Estimates, from a fitted model

For each compound: ML-estimated thermal conductivity κ [W/(cm K)]; ML-estimated nanoindentation hardness [HV]; ML-estimated bulk modulus [GPa]
NdAs3Zn3 (P63/mmc): 0.024, 370, 65
Li0.82Ag0.18InSe2: 0.022, 190, 36.3
Cd3Cu3Sb4: 0.20, 270, 61
YbZn2Bi2: 0.019, 170, 46.0
Ga0.97Sn0.03 (Fd-3m): 0.36, 270, 60
In2CoS3.43Se0.57: 0.021, 310, 51
Ga0.4Al0.6Br3: 0.009, 77, 8.5
Ba4In5.8Fe0.2O13: 0.029, 591, 118
NaCoS2: 0.046, 280, 65
CuCo1.75Sn0.25S4: 0.039, 490, 105
Cs3GeBr5: 0.0032, 60, 11.3
Nb2PAgS4: 0.019, 390, 87
Hf3Cu7W2O17: 0.017, 702, 117
TmPdSb (F-43m): 0.031, 505, 99
Tb2Ge5Rh3: 0.072, 529, 130
Lu2Zr2O7: 0.018, 1400, 171
In0.06Ga0.94Cu0.88Ag0.1Te2 (I-42d): 0.032, 250, 48.3
Ba4PrB3O10: 0.014, 504, 75
Co3Al2Ge3O12: 0.044, 1400, 185
Ca3CeHfCl3F10: 0.015, 330, 62
InB2As3: 0.19, 900, 104
Gd2Se2O7: 0.025, 400, 93
Ga4(Zr2O6)3: 0.045, 1200, 190
Cr1.3CuSn0.7S4: 0.014, 380, 80